Surrogate-model predictions

According to ML-r2SCAN, interstitial Sb diffusion in CdTe (space group F-43m) (zinc-blende, charge +3) has an energy barrier for diffusion (excluding formation) of 1 eV. According to ML-r2SCAN, F_i in NiSi2 (fluorite-type) has a migration enthalpy of 0.64 eV.